Machine-learning estimates, not calculations

Q: What does ML-estimated r2SCAN+rVV10 give for a MoSe<sub>2</sub>(0001) (P6<sub>3</sub>/mmc)/MgMoN<sub>2</sub>(0001) (P6<sub>3</sub>/mmc) stack?
A: The work of separation is 1.1 J/m².

Q: What does ML-estimated r2SCAN+rVV10 give for a PdAs<sub>2</sub>(111) (Pa-3)/Co<sub>2</sub>Si(101) (Pnma) stack?
A: The work of separation is 3.1 J/m².

Q: What does ML-estimated r2SCAN+rVV10 give for I-42d AgAlTe2(101) on P6222 CrSi2(10-10)?
A: The work of separation is 1.5 J/m².

Task: estimate the ML-estimated r2SCAN+rVV10 result for an Ir<sub>3</sub>Ge<sub>7</sub>(110) (Im-3m)/Pd<sub>16</sub>S<sub>7</sub>(110) (I-43m) stack.
Answer: work of separation 2.9 J/m²

Task: estimate the ML-estimated r2SCAN+rVV10 result for a TaO<sub>2</sub>(101) (P4<sub>2</sub>/mnm)/Be(10-10) (P6<sub>3</sub>/mmc) stack.
Answer: work of separation 2.2 J/m²

Q: What does ML-estimated r2SCAN+rVV10 give for a Rb<sub>2</sub>O(111) (Fm-3m)/MgI<sub>2</sub>(0001) (P-3m1) stack?
A: The work of separation is 0.2 J/m².

Task: estimate the ML-estimated r2SCAN+rVV10 result for a ScB<sub>12</sub>(110) (Fm-3m)/LiB<sub>3</sub>O<sub>5</sub>(100) (Pna2<sub>1</sub>) stack (remark: this method failed a lab check: work of separation).
Answer: work of separation 1.7 J/m²

Q: What does ML-estimated r2SCAN+rVV10 give for a Hf<sub>3</sub>Al<sub>3</sub>C<sub>5</sub>(0001) (P6<sub>3</sub>/mmc)/Cd(10-10) (P6<sub>3</sub>/mmc) stack?
A: The work of separation is 2 J/m².

Task: estimate the ML-estimated r2SCAN+rVV10 result for a Cu<sub>2</sub>SnTe<sub>3</sub>(121) (Imm2)/GdScO<sub>3</sub>(110) (Pnma) stack (remark: this method failed a lab check: work of separation).
Answer: work of separation 0.8 J/m²

Task: estimate the ML-estimated r2SCAN+rVV10 result for a MoO<sub>2</sub>(010) (P2<sub>1</sub>/c)/Rb<sub>2</sub>O(110) (Fm-3m) stack (remark: this method failed a lab check: work of separation).
Answer: work of separation 1.1 J/m²

Q: What does ML-estimated r2SCAN+rVV10 give for a GaN(111)A (F-43m)/HfO<sub>2</sub>(111) (Fm-3m) stack?
A: The work of separation is 1.9 J/m².

Task: estimate the ML-estimated r2SCAN+rVV10 result for a Sr<sub>3</sub>V<sub>2</sub>O<sub>8</sub>(0001) (R-3m)/LaOCl(001) (P4/nmm) stack.
Answer: work of separation 0.3 J/m²

Q: What does ML-estimated r2SCAN+rVV10 give for F-43m AlP(100) on Fd-3m Ge(100)?
A: The work of separation is 1.8 J/m².

Q: What does ML-estimated r2SCAN+rVV10 give for Pmmn CuTe(001) on Cmce Bi2TeO6(110) (remark: this method failed a lab check: work of separation)?
A: The work of separation is 0.3 J/m².

Q: What does ML-estimated r2SCAN+rVV10 give for Fm-3m ScSb(100) on I41md TaAs(001)?
A: The work of separation is 2.6 J/m².

Q: What does ML-estimated r2SCAN+rVV10 give for P3121 IrGe4(0001) on P63/mmc Zr2InN(0001)?
A: The work of separation is 3.9 J/m².

Task: estimate the ML-estimated r2SCAN+rVV10 result for a V<sub>3</sub>Si(111) (Pm-3n)/BAs(111)A (F-43m) stack (remark: this method failed a lab check: work of separation).
Answer: work of separation 4.3 J/m²

Task: estimate the ML-estimated r2SCAN+rVV10 result for a LuS(100) (Fm-3m)/Ni<sub>2</sub>In<sub>3</sub>(0001) (P-3m1) stack.
Answer: work of separation 1.5 J/m²

Q: What does ML-estimated r2SCAN+rVV10 give for V(110) on V-ended VB2(0001) (aluminium diboride structure) (remark: this method has passed no lab check, and failed one on pairs that react)?
A: The work of separation is 5.5 J/m².

Task: estimate the ML-estimated r2SCAN+rVV10 result for a Pd(111) (Fm-3m)/YCuS<sub>2</sub>(100) (Pnma) stack (remark: this method failed a lab check: work of separation).
Answer: work of separation 1.9 J/m²

Q: What does ML-estimated r2SCAN+rVV10 give for a Ta<sub>5</sub>Si<sub>3</sub>(110) (I4/mcm)/Ag(100) (Fm-3m) stack?
A: The work of separation is 2.7 J/m².

Q: What does ML-estimated r2SCAN+rVV10 give for a NbN(100) (Fm-3m)/Li(111) (Im-3m) stack?
A: The work of separation is 1.8 J/m².

Task: estimate the ML-estimated r2SCAN+rVV10 result for a NbAs(101) (I4<sub>1</sub>md)/NdMg<sub>2</sub>(110) (Fd-3m) stack.
Answer: work of separation 2.6 J/m²

Task: estimate the ML-estimated r2SCAN+rVV10 result for a FeGa<sub>3</sub>(111) (P4<sub>2</sub>/mnm)/CdSe(0001)B (P6<sub>3</sub>mc) stack.
Answer: work of separation 1.4 J/m²

Q: What does ML-estimated r2SCAN+rVV10 give for an YNiSb(110) (F-43m)/Rb<sub>2</sub>Te(110) (Fm-3m) stack?
A: The work of separation is 0.8 J/m².

Task: estimate the ML-estimated r2SCAN+rVV10 result for NiAl(110) on AlF<sub>3</sub>(10−10) (remark: this method failed a lab check: a work of adhesion's change between two substrates).
Answer: work of separation 0.3 J/m²

Q: What does ML-estimated r2SCAN+rVV10 give for a Sn(110) (I4<sub>1</sub>/amd)/Ag<sub>2</sub>BaGeS<sub>4</sub>(110) (I-42m) stack (remark: this method failed a lab check: work of separation)?
A: The work of separation is 1.1 J/m².

Task: estimate the ML-estimated r2SCAN+rVV10 result for a SiO<sub>2</sub>(110) (I-42d)/Ba<sub>2</sub>OTe(001) (P4/nmm) stack.
Answer: work of separation 1.6 J/m²

Q: What does ML-estimated r2SCAN+rVV10 give for TiN(001) on CaZrO<sub>3</sub>(001) (remark: this method failed a lab check: a work of adhesion's change between two substrates)?
A: The work of separation is 1.3 J/m².

Task: estimate the ML-estimated r2SCAN+rVV10 result for a PtTe(0001) (R-3m)/LaSF(001) (P4/nmm) stack (remark: this method failed a lab check: work of separation).
Answer: work of separation 0.4 J/m²

Task: estimate the ML-estimated r2SCAN+rVV10 result for a Ni<sub>5</sub>Ge<sub>3</sub>(110) (C2)/BaTe<sub>2</sub>(112) (I4/mcm) stack (remark: this method failed a lab check: work of separation).
Answer: work of separation 1.5 J/m²

Task: estimate the ML-estimated r2SCAN+rVV10 result for an YGe<sub>3</sub>(010) (Cmcm)/Cr<sub>2</sub>AlC(10-10) (P6<sub>3</sub>/mmc) stack.
Answer: work of separation 2 J/m²